Properties predicted by machine learning for materials that may not exist (not calculations):

Calculations on Cl on O's site in Sr3GeO5 [P4/ncc] (in the growth that favours it most) with ML-r2SCAN with HSE06 band edges (remark: further charges may be stable) yield a defect formation energy E^f for a mid-gap Fermi level of 0.7 eV.
With ML-r2SCAN+rVV10, we obtain for a L12 TmIn3(110)/cubic SrTiO3(100) junction (remark: this method failed a lab check) a work of separation W_sep of 1.9 J/m².
Calculations on an AlxGa1−xAs (x = 0.1875)/AlAs1−xSbx (x = 0.5) heterostructure, coherently strained to (001)-oriented In0.25Ga0.75As with ML-HSE06 with spin–orbit coupling (remark: this method failed a lab check) yield a conduction band lineup (AlAs0.5Sb0.5 measured from Al0.1875Ga0.8125As) of 0.2 eV.
With ML-HSEsol, we obtain for RuClF2 [Ama2] a static dielectric constant κ of 6.2.
With ML-r2SCAN+rVV10, we obtain for ScCrGa2F12 [P2_12_12_1] a CBM effective mass of 14 mₑ.
Calculations on an In0.25Al0.375Ga0.375P/CdxMg1−xS (x = 0.3125) heterostructure, coherently strained to (110)-oriented In0.048Ga0.952As with ML-HSE06 with spin–orbit coupling (remark: this method failed a lab check) yield a conduction band lineup (Cd0.3125Mg0.6875S measured from In0.25Al0.375Ga0.375P) of -0.2 eV.
Calculations on an In0.25Ga0.75As0.625P0.375/ZnxCd1−xS (x = 0.625) heterostructure, coherently strained to (110)-oriented GaAs with ML-HSE06 with spin–orbit coupling (remark: this method failed a lab check) yield a conduction band lineup (Zn0.625Cd0.375S measured from In0.25Ga0.75As0.625P0.375) of -0.2 eV.
With ML-r2SCAN+rVV10, we obtain for melt-quenched amorphous (TiO2)0.62(CaO)0.38 (remark: a learned potential made the glass) a density ρ of 3.6 g/cm3.
Calculations on WF5 [C2/c] with ML-r2SCAN+U+rVV10 yield a hole effective mass of 14 mₑ.
With an ML model of a dielectric-dependent hybrid with spin–orbit coupling, we obtain for a SrHfxTi1−xO3 (x = 0.5)/BiAlxSc1−xO3 (x = 0.25) heterostructure, coherently strained to (001)-oriented SrTiO3 (remark: this method failed a lab check) a conduction band lineup (BiAl0.25Sc0.75O3 measured from SrHf0.5Ti0.5O3) of -0.2 eV.
Calculations on a spinel MgSc2S4(110)/rhombohedral PdCoO2(0001) junction with ML-r2SCAN+rVV10 (remark: this method failed a lab check) yield a work of separation W_sep of 2.4 J/m².
With ML-RPBE, we obtain for Y2Mn8Nb3Ga2Ni9(01-12) [R3m] a ΔE_H (RPBE) of -0.8 eV.
Calculations on an In0.5625Al0.1875Ga0.25As0.75Sb0.25/In0.1875Al0.8125As0.1875Sb0.8125 heterostructure, coherently strained to (001)-oriented GaP with ML-HSE06 with spin–orbit coupling (remark: this method failed a lab check) yield a valence band lineup (In0.5625Al0.1875Ga0.25As0.75Sb0.25 measured from In0.1875Al0.8125As0.1875Sb0.8125) of -0.2 eV.
With ML-r2SCAN with HSE06's shift, we obtain for melt-quenched amorphous Ge23Sb19Te58 (at.%) (remark: a learned potential made the glass; this method failed a lab check) a predicted optical band gap E_g from the Tauc plot of 0.5 eV.
With ML-r2SCAN+rVV10, we obtain for melt-quenched amorphous In2O3–Ga2O3–SnO2 (47.1 mol% In2O3, 18.2 mol% Ga2O3, 34.7 mol% SnO2) (remark: a learned potential made the glass) a density ρ of 6.5 g/cm3.
Calculations on Fr2TaOCl5 [I4mm] with ML-r2SCAN+rVV10 yield a hole effective mass of 2.7 mₑ.
Calculations on the interchange of one Al atom and one Ti atom in Ti2Al4C5 [R-3m] (charge: 0) with ML-r²SCAN yield a formation energy of a pair of neighbouring anti-site defects of 1.9 eV.
With ML-r2SCAN+rVV10, we obtain for a Ga(010)/MoSi2(001) stack (remark: this method failed a lab check) a work of separation W_sep of 2.2 J/m².
Calculations on Ag2TlF3 [Immm] with ML-r²SCAN yield a CBM effective mass of 0.8 mₑ.
With ML-r²SCAN, we obtain for Hf4PdGa3 [Pmm2] a bulk modulus B of 138 GPa.
With ML-r2SCAN+rVV10, we obtain for Ga(SH)Se [Cm] a CBM effective mass of 0.3 mₑ.
Calculations on TiTa2Nb6 [C2/m] with ML-r²SCAN yield a ħω_p of 5.4 eV.
With ML-r²SCAN, we obtain for the TiPt8/AlGaN2(000-1) interface an interface energy of 1.1 J/m².
Calculations on melt-quenched amorphous (Ta2O5)0.471(Sc2O3)0.21(SrO)0.319 with ML-r2SCAN+rVV10 (remark: a learned potential made the glass) yield an energy of formation ΔE_f of -3.3 eV/atom.
With ML-HSE06 on a learned potential's paths, we obtain for silver vacancy (V_Ag) diffusion in Rb14Ag3Po2P6Au3 [P2_1/c] (ion charge: 2, path: the easiest) an E_m of 1.2 eV.
With ML-HSE06, on the structure from r2SCAN+U, we obtain for Hg4Ti3O8 [R32] an optical permittivity ε_opt of 6.6.
With ML-r2SCAN+rVV10 with HSE06 band edges, we obtain for TiN(001) on Y2SiO5(−111) (X2 oxyorthosilicate structure) a Φ_Bn of 2.0 eV.
Calculations on a crystalline Zr3AlC4/a-HfO2 stack, with 7 interfacial O atoms per nm² with ML-r²SCAN (remark: a learned potential made the glass) yield a work of adhesion W_ad for rigid separation of 2.6 J/m².
Calculations on BaSb2Te4 [P6_3mc] with ML-r²SCAN yield an optical permittivity ε_opt of 17.
With ML-r2SCAN+rVV10 with HSE06 band edges, we obtain for a Pd(111)/α-silicon nitride-structured Si3N4(0001) stack a Φ_Bn of 4.4 eV.
Calculations on HfTaRhO6 [P-31c] with ML-HSE06 yield an optical permittivity ε_opt of 5.3.
Calculations on amorphous Hf0.7Nb0.3O1.31N0.56 on 4H-SiC with ML-r2SCAN with hybrid band edges (remark: a learned potential made the glass; this method failed a lab check) yield an electron injection barrier of -0.5 eV.